Surrogate-model predictions

With ML-estimated r²SCAN+rVV10, we obtain for Ga(010) on LaOBr(001) (matlockite structure) (remark: this method failed a lab check: a work of adhesion's change between two substrates) a reversible work per unit area to separate the interface into two free surfaces of 0.33 J/m².

With ML-estimated r²SCAN+rVV10, we obtain for a film of β-BaCu₄S₃ (010) on orthorhombic FeP₂ (010) a work per unit area to separate the interface into two free surfaces of 0.51 J/m².

Calculations on Pm-3n V3Sb(110) on R3m CsGeI3(11-20) with ML-estimated r²SCAN+rVV10 (remark: this method failed a lab check: work of separation) yield a work per unit area to separate the interface into two free surfaces of 2.25 J/m².

With ML-estimated r²SCAN+rVV10, we obtain for a film of hexagonal Dy (0001) on cubic K₂SiF₆ (111) (remark: this method failed a lab check: work of separation) a work per unit area to separate the interface into two free surfaces of 0.54 J/m².